Estimates for ideal, clean interfaces

{"compound": "NiTiO3(0001)/cubic ZnS(111)B interface", "method": "estimated r2SCAN+rVV10", "work of separation [J/m²]": 1.6}
{"compound": "TaMoN(001)/Tc(10-10) interface", "method": "estimated r2SCAN+rVV10", "work of separation [J/m²]": 3}
{"compound": "interface between Ru(0001) and BaWO4(001) (scheelite type)", "method": "estimated r2SCAN+rVV10", "remark": "this method failed a lab check: a work of adhesion's change between two substrates", "work of separation [J/m²]": 0.9}
{"compound": "interface between Pt3Sn(111) and O-terminated PtCoO2(0001) (delafossite type)", "method": "estimated r2SCAN+rVV10", "remark": "this method has passed no lab check, and failed one on pairs that react", "work of separation [J/m²]": 2.7}
{"compound": "P4/mmm Sr2Nb5O9(001) on I-43d Y2C3(100)", "method": "estimated r2SCAN+rVV10", "work of separation [J/m²]": 1.9}
{"compound": "TmAu(100)/Cu(100) interface", "method": "estimated r2SCAN+rVV10", "work of separation [J/m²]": 3.1}
{"compound": "TiH2(101)/TiSi2(001) (Cmcm) interface", "method": "estimated r2SCAN+rVV10", "work of separation [J/m²]": 2.4}
{"compound": "PdHg(110)/NdZn(100) interface", "method": "estimated r2SCAN+rVV10", "work of separation [J/m²]": 2.5}
{"compound": "P4/nmm HfSiS(001) on Pm-3m Fe4N(100)", "method": "estimated r2SCAN+rVV10", "work of separation [J/m²]": 2}
{"compound": "W2B(211)/ScSb(100) interface", "method": "estimated r2SCAN+rVV10", "work of separation [J/m²]": 2.6}
{"compound": "ZrMo2(111)/BaCO3(100) interface", "method": "estimated r2SCAN+rVV10", "remark": "this method failed a lab check: work of separation", "work of separation [J/m²]": 1.3}
{"compound": "ThRh3(100)/CuGaTe2(110) interface", "method": "estimated r2SCAN+rVV10", "remark": "this method failed a lab check: work of separation", "work of separation [J/m²]": 2.8}
{"compound": "interface between Pt(111) and TiAl-terminated Ti3AlN(001) (antiperovskite type)", "method": "estimated r2SCAN+rVV10", "remark": "this method has passed no lab check, and failed one on pairs that react", "work of separation [J/m²]": 5}
{"compound": "R3m NiS(11-20) on Im-3m Na(110)", "method": "estimated r2SCAN+rVV10", "work of separation [J/m²]": 1.9}
{"compound": "P6/mmm LaCu2(0001) on I4/mmm In(101)", "method": "estimated r2SCAN+rVV10", "work of separation [J/m²]": 2}
{"compound": "Tl(0001)/Pd3P2S8(0001) interface", "method": "estimated r2SCAN+rVV10", "remark": "this method failed a lab check: work of separation", "work of separation [J/m²]": 0.2}
{"compound": "hexagonal NbN(10-10)/PtO2(010) interface", "method": "estimated r2SCAN+rVV10", "remark": "this method failed a lab check: work of separation", "work of separation [J/m²]": 1.8}
{"compound": "Tb(0001)/KSmS2(10-14) interface", "method": "estimated r2SCAN+rVV10", "remark": "this method failed a lab check: work of separation", "work of separation [J/m²]": 1.5}
{"compound": "Fm-3m Al(100) on P-62m SrP(10-10)", "method": "estimated r2SCAN+rVV10", "remark": "this method failed a lab check: work of separation", "work of separation [J/m²]": 1.2}
{"compound": "interface between TiAl(101) and W2C(111) (ζ-Fe2N type)", "method": "estimated r2SCAN+rVV10", "remark": "this method has passed no lab check, and failed one on pairs that react", "work of separation [J/m²]": 3.8}
{"compound": "CuPN2(100)/MgTiO3(0001) interface", "method": "estimated r2SCAN+rVV10", "work of separation [J/m²]": 1.9}
{"compound": "WSi2(110)/Ag2BaSnS4(010) interface", "method": "estimated r2SCAN+rVV10", "remark": "this method failed a lab check: work of separation", "work of separation [J/m²]": 1.3}
{"compound": "Fd-3m ZrMo2(110) on P4/mmm FePt(100)", "method": "estimated r2SCAN+rVV10", "work of separation [J/m²]": 5.4}
{"compound": "HoAuSn(110)/InGaAs2(112) [zincblende (110)] interface", "method": "estimated r2SCAN+rVV10", "work of separation [J/m²]": 1.5}
{"compound": "Fd-3m LaMg2(111) on Pm-3m LaPb3(111)", "method": "estimated r2SCAN+rVV10", "work of separation [J/m²]": 1.7}
{"compound": "Ir(111)/Y3GaO6(110) interface", "method": "estimated r2SCAN+rVV10", "remark": "this method failed a lab check: work of separation", "work of separation [J/m²]": 1.3}
{"compound": "ScGe(010)/cubic TaN(100) interface", "method": "estimated r2SCAN+rVV10", "work of separation [J/m²]": 1.8}
{"compound": "Ni3Ge(110)/ZnO(10-10) interface", "method": "estimated r2SCAN+rVV10", "remark": "this method failed a lab check: work of separation", "work of separation [J/m²]": 2.2}
{"compound": "Ta5Si3(211)/Li(110) interface", "method": "estimated r2SCAN+rVV10", "work of separation [J/m²]": 2.2}
{"compound": "RbO(011)/SrZrN2(10-14) interface", "method": "estimated r2SCAN+rVV10", "work of separation [J/m²]": 0.4}
{"compound": "I-4 Cu2ZnSnSe4(100) on Pnma CaSnO3(010)", "method": "estimated r2SCAN+rVV10", "work of separation [J/m²]": 0.5}
{"compound": "TiC(100)/Sr2TiO4(001) interface", "method": "estimated r2SCAN+rVV10", "remark": "this method failed a lab check: work of separation", "work of separation [J/m²]": 0.8}